Predictions of a model fitted to DFT for possibly hypothetical materials (not calculations):

ML-r²SCAN gives Y5Ni4Zn (space group P4/mmm) an ε_2 at 0.75 eV excluding the intraband (Drude) term of 27.7.

ML-r²SCAN predicts that HfOs2Si2 (space group I4/mmm) has an ε_2 at 0.75 eV excluding the intraband (Drude) term of 31.5.

ML-r²SCAN gives Pd8PAg2 (space group C2/m) an ε_2 at 0.75 eV excluding the intraband (Drude) term of 57.

ML-r²SCAN gives Hf3NiTe (space group Cmcm) an ε_2 at 0.75 eV excluding the intraband (Drude) term of 37.7.